Co3SnN [Pm-3m] by ML-DFT (r2SCAN) -> cohesive energy per atom 4.41 eV per atom
Hf1 O7 Si2 Sr1 [P4/mbm] by ML-DFT (r2SCAN) -> cohesive energy per atom 6.76 eV per atom
C1 Cs1 N2 O1 Tl1 [P4/nmm] by ML-r2SCAN+rVV10 -> cohesive energy per atom 4.51 eV per atom
Mo1 Ti6 V2 [P-1] by ML-DFT (r2SCAN) -> cohesive energy per atom 4.82 eV per atom
Al7 Bi1 In1 La7 O24 [C2] by ML-DFT (r2SCAN) -> cohesive energy per atom 6.52 eV per atom
Ca5 Nb6 O20 [P-1] by ML-r2SCAN+rVV10 -> cohesive energy per atom 6.73 eV per atom
Ac2 H3 O6 Pu1 [C2/m] by ML-DFT (r2SCAN) -> cohesive energy per atom 5.49 eV per atom
Fe1 Sc3 Y3 [P-1] by ML-DFT (r2SCAN) -> cohesive energy per atom 4.10 eV per atom